The following values are all machine-learning estimates of the named functional's results, rather than calculations or measurements. Some random noise has been added.

For reference, the ML-predicted HSE06 total complex binding energy (summed formation energies of the neutral constituents minus that of the neutral cluster) for a single C3SV defect in germanium is 3.1 eV.
For a system consisting of Sn substituting for Ge paired with the W-on-Ge substitution at nearest-neighbour distance in SiGe, ordered as zinc blende (the real alloy is random), the ML-predicted HSE06 binding energy (neutral pair relative to its separate neutral parts, positive if bound) is 0.3 eV.
What does ML-predicted r2SCAN give for the segregation energy (dopant energy at the best interface site minus that inside the semiconductor) of substitutional Be on the Si site placed at the HfGa3-on-Si(110) interface (remark: an idealized interface)? about -1.91 eV.
Our ML-predicted r2SCAN+rVV10 estimate of the interfacial work of separation for Ag(111) deposited over 5.6 N atoms per square nanometre on Co2Si-type Ni2Si(210) (remark: this method has passed no lab check, and failed one on pairs that react) is about 1.6 J/m².
Using ML-predicted r2SCAN, we find that the dopant segregation energy (best interface site relative to the semiconductor interior, negative if the interface is preferred) for As on the Ge sublattice where NiGe meets Ge(111) (remark: an idealized interface) is -1.0 eV.
The ML-predicted HSE06 functional places the total cluster binding energy for a vacancy whose nearest neighbours include three As and one S in silicon (remark: all defects neutral) at 8.5 eV.
The ML-predicted r2SCAN number for the dopant segregation energy (positive if the dopant prefers the semiconductor interior to every interface site) of TaGe2 (CrSi2 type) on Si(110) with substitutional Zn at the interface (remark: an idealized interface) is about -1.9 eV.
The energy of segregation (dopant at the optimal interface site minus dopant in the semiconductor) obtained with ML-predicted r2SCAN for an interstitial B atom at the boundary between Ge(001) and a film of Yb3Si5 (AlB2 type with ordered vacancies) (remark: an idealized interface) is about -1.2 eV.
The ML-predicted r2SCAN prediction for the interfacial segregation energy (energy at the preferred interface site, taking the semiconductor interior as zero) of an extra Zr atom between lattice sites in the interfacial region of Ir (fcc)/Si(111) (remark: an idealized interface) is about -2.64 eV.
Density functional theory with ML-predicted r2SCAN puts the interface segregation energy (lowest-energy interface site minus semiconductor bulk site) for Te occupying one Ge site at the interface that Ge(001) forms with ScAs (remark: an idealized interface) at -2.3 eV.
For Br substituting for Si as a nearest neighbour of one Au atom in an interstitial position in SiGe, ordered as zinc blende (the real alloy is random) (remark: all defects neutral), the ML-predicted HSE06 defect-pair binding energy is 2.0 eV.
